Output of a DFT surrogate for possibly hypothetical materials (not calculations)

With ML-DFT-r2SCAN, we obtain for amorphous SiO2/HfO2 with an oxide layer of 75% W and 25% Pr (remark: a learned potential made the glass; this method failed a lab check; the HfO2 is largely crystalline) a ΔVT of -0.310 V.
Calculations on a-S0.55As0.45 with ML-r2SCAN+D3 (remark: a learned potential made the glass) yield an energy of formation of -0.05 eV per atom.
Calculations on Pb2YNbO6 in C2/m with ML-DFT-HSE06 yield a high-frequency dielectric constant ε∞ of 5.51.
Calculations on Ba2SnBi2 in Cm with ML-r2SCAN+rVV10 yield an E_f of -0.89 eV per atom.
Calculations on the ZrTe (10-11) (P-6m2)/LiNbO2 (0001) (P63/mmc) contact with ML-r2SCAN+rVV10 with HSE06 band edges (remark: this method failed a lab check) yield a φBn of 1.74 eV.
Calculations on Tb8C5Pt3 in R-3m with ML-DFT-r2SCAN (remark: without LO-TO splitting) yield an ω_max(Γ) of 519 cm^-1.
With ML-DFT-HSE06, we obtain for CsVF4·2H2O in C2/c a high-frequency dielectric constant ε∞ of 2.18.
Calculations on amorphous hafnium lanthanum oxynitride (Hf0.58La0.42O0.716N0.716) with ML-r2SCAN+rVV10 (remark: a learned potential made the glass) yield a dens. of 8.14 g cm⁻³.
With ML-r2SCAN+rVV10, we obtain for a bilayer of SiAs2 (remark: this method failed a lab check) a work of adhesion (Wad) of 0.291 J m-2.
Calculations on Cu and Ni on each other's sites in BaNiCu4 in Cmcm (charge: 0) with ML-DFT-r2SCAN yield a total energy change on exchanging the positions of two nearby atoms of -0.05 eV.
Calculations on SrAuSF in P213 with ML-DFT-r2SCAN yield a high-frequency dielectric constant ε∞ of 4.77.
With ML-DFT-r2SCAN, we obtain for ScMgAl4 in F-43m an estimated band gap of 0.00 eV.